Q: What does ML-DFT (r2SCAN) give for intermetallic Mn₂Co₃Ga in Cmmm?
A: The estimated bandgap energy is 0.0 eV.

Task: estimate the ML-r²SCAN+rVV10 result for monolayer arsenene on Ta(110).
Answer: unrelaxed separation energy per unit area 3.2 J/m2